Task: estimate the ML-r²SCAN+rVV10 on a learned potential's paths result for interstitial Se diffusion in tungsten selenide (WSe$_{2}$) (R3m) (path: the easiest).
Answer: migration barrier 0.2 eV

Task: estimate the ML-r²SCAN on a learned potential's paths result for Cu migration by the vacancy mechanism in CuCoO2 (R-3m) (charge: 1, path: the easiest).
Answer: migration barrier 1.2 eV

Task: estimate the ML-HSE06 on a learned potential's paths result for migration of the O vacancy in Ba$_{3}$CaU$_{2}$Co$_{2}$O$_{12}$ (C2/c) (ion charge: -2, path: the easiest).
Answer: migration barrier 0.6 eV

Task: estimate the ML-r²SCAN+rVV10 on a learned potential's paths result for migration of the Sb vacancy in ScSbN (P4mm) (path: the easiest).
Answer: migration barrier 0.5 eV

Q: What does ML-r²SCAN on a learned potential's paths give for interstitial Zn diffusion in BiZn$_{2}$O$_{2}$(AsO$_{4}$) (Pnma) (ion charge: 2, path: the easiest)?
A: The migration barrier is 0.6 eV.

Task: estimate the ML-r²SCAN on a learned potential's paths result for migration of the O vacancy in H$_{7}$C$_{6}$N$_{3}$O$_{2}$ (P2$_{1}$/c) (ion charge: -2, path: the easiest).
Answer: migration barrier 1.0 eV

Task: estimate the ML-r²SCAN+rVV10 on a learned potential's paths result for Tl migration by the interstitial mechanism in Sc3TlSiO7 (P63) (charge: 1, path: the easiest).
Answer: migration barrier 0.2 eV

Task: estimate the ML-r²SCAN on a learned potential's paths result for migration of the Li vacancy in lithium chromium molybdenum oxide (Li$_{4}$Cr$_{3}$Mo$_{3}$O$_{20}$) (P1) (ion charge: 1, path: the easiest).
Answer: migration barrier 0.9 eV

Q: What does ML-r²SCAN on a learned potential's paths give for migration of the F vacancy in Sr$_{3}$La$_{2}$Ge$_{2}$N$_{4}$F$_{8}$ (Cm) (ion charge: -1, path: the easiest)?
A: The migration barrier is 0.5 eV.

Task: estimate the ML-r²SCAN on a learned potential's paths result for migration of the Ba vacancy in BaC$_{2}$O$_{6}$ (C2/m) (ion charge: 2, path: the easiest).
Answer: migration barrier 1.3 eV

Task: estimate the ML-HSE06 on a learned potential's paths result for Cs migration by the vacancy mechanism in Cs3AsO4 (P-43n) (charge: 1, path: the easiest).
Answer: migration barrier 0.3 eV

Task: estimate the ML-r²SCAN on a learned potential's paths result for migration of the Pt vacancy in LaNiPt$_{3}$ intermetallic (Cmmm) (path: the easiest).
Answer: migration barrier 1.4 eV

Q: What does ML-r²SCAN on a learned potential's paths give for migration of the Ba vacancy in barium copper oxide (BaCuO$_{2}$) (Cmcm) (ion charge: 2, path: the easiest)?
A: The migration barrier is 1.4 eV.

Q: What does ML-r²SCAN on a learned potential's paths give for migration of the Ga vacancy in Ir$_{2}$TaGa intermetallic (P4/mmm) (path: the easiest)?
A: The migration barrier is 1.2 eV.

Task: estimate the ML-HSE06 on a learned potential's paths result for interstitial Mo diffusion in gadolinium lutetium molybdenum oxide (Gd$_{7}$LuMo$_{12}$O$_{48}$) (Cm) (ion charge: 1, path: the easiest).
Answer: migration barrier 1.3 eV

Q: What does ML-r²SCAN on a learned potential's paths give for migration of the Y vacancy in Y$_{7}$Ir$_{3}$ intermetallic (P6$_{3}$mc) (path: the easiest)?
A: The migration barrier is 0.7 eV.

Task: estimate the ML-HSE06 on a learned potential's paths result for interstitial Se diffusion in strontium selenide (SrSe) (Fm$\bar{3}$m) (path: the easiest).
Answer: migration barrier 0.2 eV

Task: estimate the ML-HSE06 on a learned potential's paths result for migration of the Si vacancy in CdSiP$_{2}$ (P$\bar{4}$m2) (ion charge: 2, path: the easiest).
Answer: migration barrier 1.5 eV

Task: estimate the ML-HSE06 on a learned potential's paths result for migration of the O vacancy in fergusonite-type NdTaO$_{4}$ (ion charge: -2, path: the easiest).
Answer: migration barrier 0.6 eV

Task: estimate the ML-r²SCAN on a learned potential's paths result for migration of the O vacancy in calcium tungsten oxide (Ca$_{3}$W$_{2}$O$_{7}$) (Cmc2$_{1}$) (path: the easiest).
Answer: migration barrier 1.2 eV

Q: What does ML-r²SCAN on a learned potential's paths give for migration of the O vacancy in barium calcium titanium oxide (BaCa$_{3}$Ti$_{4}$O$_{12}$) (P4/mmm) (ion charge: -2, path: the easiest)?
A: The migration barrier is 0.6 eV.

Q: What does ML-HSE06 on a learned potential's paths give for interstitial Hg diffusion in mercury titanium oxide (Hg$_{2}$TiO$_{4}$) (P4$_{3}$22) (ion charge: 2, path: the easiest)?
A: The migration barrier is 0.2 eV.

Task: estimate the ML-HSE06 on a learned potential's paths result for migration of the La vacancy in lanthanum cobalt oxide (LaCoO$_{3}$) (Pnma) (ion charge: 3, path: the easiest).
Answer: migration barrier 3.4 eV

Q: What does ML-r²SCAN on a learned potential's paths give for interstitial Ga diffusion in IrPtMgGa intermetallic (F$\bar{4}$3m) (path: the easiest)?
A: The migration barrier is 0.7 eV.

Q: What does ML-r²SCAN on a learned potential's paths give for migration of the O vacancy in lithium niobium oxide (Li$_{2}$Nb$_{4}$O$_{11}$) (C2/m) (ion charge: -2, path: the easiest)?
A: The migration barrier is 0.8 eV.

Q: What does ML-r²SCAN on a learned potential's paths give for migration of the O vacancy in Ra$_{2}$OS (I$\bar{4}$2d) (ion charge: -2, path: the easiest)?
A: The migration barrier is 1.1 eV.

Q: What does ML-HSE06 on a learned potential's paths give for Cs migration by the vacancy mechanism in Cs2Sb2(SO3)3F2 (Cm) (charge: 1, path: the easiest)?
A: The migration barrier is 0.5 eV.

Task: estimate the ML-HSE06 on a learned potential's paths result for Mn migration by the vacancy mechanism in MnTa2O4 (Pbcm) (charge: 2, path: the easiest).
Answer: migration barrier 1.0 eV

Q: What does ML-r²SCAN on a learned potential's paths give for migration of the Pb vacancy in Pb$_{4}$HfGe$_{3}$O$_{12}$ (I4mm) (ion charge: 2, path: the easiest)?
A: The migration barrier is 3.0 eV.

Q: What does ML-r²SCAN+U on a learned potential's paths give for interstitial O diffusion in iron nickel oxide (FeNiO$_{2}$) (R$\bar{3}$m) (path: the easiest)?
A: The migration barrier is 0.8 eV.

Q: What does ML-r²SCAN on a learned potential's paths give for interstitial N diffusion in yttrium aluminum nitride (YAl$_{4}$N$_{5}$) (Pmn2$_{1}$) (ion charge: 2, path: the easiest)?
A: The migration barrier is 1.4 eV.

Task: estimate the ML-r²SCAN on a learned potential's paths result for migration of the O vacancy in platinum ruthenium oxide (PtRu$_{3}$O$_{8}$) (Immm) (path: the easiest).
Answer: migration barrier 2.0 eV